Neural-network predictions for materials that may not exist (not simulated directly):

Cu2InBSe4 (I-4), Se on In's site by ML-r2SCAN with HSE06 band edges (remark: further charges may be stable) => trap level Et − Ev (+1/0) 0.47 eV
ZnSe (F-43m, No. 216), vacancy on the Se sublattice by ML-DFT-HSE06 (remark: further charges may be stable) => trap level Et − Ev (+1/0) 1.39 eV
In2GeSe (I-42d, No. 122), H interstitial defect by ML-DFT-HSE06 (remark: further charges may be stable) => trap level Et − Ev (+1/0) 0.48 eV
BN (P63/mmc), Si on B's site by ML-r2SCAN+rVV10 with HSE06 band edges (remark: further charges may be stable) => trap level Et − Ev (+1/0) 2.78 eV
Y6TeO12 (R-3, No. 148), Cl substitutional on O by ML-r2SCAN with HSE06 band edges (remark: further charges may be stable) => trap level Et − Ev (+1/0) 3.43 eV
La2Cu2O2TeS (P4mm, No. 99), Sc substitutional on La by ML-r2SCAN with HSE06 band edges (remark: further charges may be stable) => trap level Et − Ev (+1/0) 0.01 eV
Zn2SnGeSb4 (Pmn21, No. 31), Mg substitutional on Zn by ML-DFT-HSE06 (remark: further charges may be stable) => trap level Et − Ev (+1/0) 0.01 eV
MgCdSe2 (I-42d, No. 122), Mn substitutional on Mg by ML-r2SCAN+rVV10 with HSE06 band edges (remark: further charges may be stable) => trap level Et − Ev (+1/0) 0.23 eV
CoTi2WN5 (Pmn21), interstitial Co by ML-r2SCAN with HSE06 band edges (remark: further charges may be stable) => trap level Et − Ev (+1/0) 1.25 eV
Pd(NO3)2 (P21/c, No. 14), Mn substitutional on Pd by ML-DD-RSH-CAM (remark: further charges may be stable) => trap level Et − Ev (+1/0) 2.01 eV
TaNS (R-3m), O on N's site by ML-DFT-HSE06 (remark: further charges may be stable) => trap level Et − Ev (+1/0) 1.43 eV
InGeTe3 (R-3, No. 148), O substitutional on Te by ML-DFT-HSE06 (remark: further charges may be stable) => trap level Et − Ev (+1/0) 0.03 eV
Ba2MgWO6 (Fm-3m, No. 225), Sm substitutional on W by ML-DFT-HSE06 (remark: further charges may be stable; 4f levels left out) => trap level Et − Ev (+1/0) 0.91 eV
Ge2TeS3 (I-4, No. 82), native Te interstitial by ML-DFT-HSE06 (remark: further charges may be stable) => trap level Et − Ev (+1/0) 0.91 eV
Li8P2S (Immm, No. 71), antisite P on the Li sublattice by ML-DD-RSH-CAM (remark: further charges may be stable) => trap level Et − Ev (+1/0) 1.29 eV
ZnSc2S4 (Fd-3m, No. 227), F substitutional on S by ML-r2SCAN with HSE06 band edges (remark: further charges may be stable) => trap level Et − Ev (+1/0) 1.57 eV
SrSeO4 (Pnma), interstitial O by ML-r2SCAN with HSE06 band edges (remark: further charges may be stable) => trap level Et − Ev (+1/0) 1.86 eV
Si (Fd-3m, No. 227), H interstitial defect by ML-DD-RSH-CAM (remark: further charges may be stable) => trap level Et − Ev (+1/0) 0.75 eV
C7H7LiO4 (P21/c), N on O's site by ML-DFT-HSE06 (remark: further charges may be stable) => trap level Et − Ev (+1/0) 0.42 eV
BiScO4 (Cmmm, No. 65), H interstitial defect by ML-r2SCAN with HSE06 band edges (remark: further charges may be stable) => trap level Et − Ev (+1/0) 1.72 eV
Cs3Sb (Fm-3m, No. 225), Mg substitutional on Sb by ML-r2SCAN+rVV10 with HSE06 band edges (remark: further charges may be stable) => trap level Et − Ev (+1/0) 0.57 eV
TiSn2O4 (P42/mbc, No. 135), Nb substitutional on Ti by ML-DFT-HSE06 (remark: further charges may be stable) => trap level Et − Ev (+1/0) 1.31 eV
V4SiSe8 (R3m, No. 160), native Se interstitial by ML-DFT-HSE06 (remark: further charges may be stable) => trap level Et − Ev (+1/0) 0.46 eV
NiO2 (P-3m1), Fe on Ni's site by ML-r2SCAN+rVV10 with HSE06 band edges (remark: further charges may be stable) => trap level Et − Ev (+1/0) 1.27 eV